Machine-learning estimates for real and hypothetical materials (not calculations):

Task: estimate the ML-r2SCAN+rVV10 with HSE06 band edges result for a Te$_{\mathrm{Ga}}$ center in lithium gallium ditelluride (space group #122) (in the growth environment that most promotes this defect) (remark: further charges may be stable).
Answer: ΔE$_f$(q = -1) with the Fermi energy at the VBM 2.78 eV